- La<sub>4</sub>Ti<sub>3</sub>Ni<sub>2</sub>Ir<sub>2</sub>O<sub>17</sub> in Ibam, #72: ML-r²SCAN+U hole mass 4.4 m_e